# Learned estimates of DFT results

orthorhombic SrFeSi2O6 (Pbca, no. 61) by ML-r2SCAN+U => net magnetic moment μ 0.000 μB per atom